A fitted model's guesses for known or invented materials (not first-principles results).

ML-r2SCAN+rVV10 run on Ti2NbO6 [I41/amd] finished: rigidity modulus = 82 GPa
ML-PBEsol run on CuTi2O4 [Cmcm] finished: rigidity modulus = 76 GPa
ML-r2SCAN run on EuAu6S8 [R-3] finished: rigidity modulus = 12.9 GPa
ML-r2SCAN run on Sr3PbO4 [I-43m] finished: rigidity modulus = 50 GPa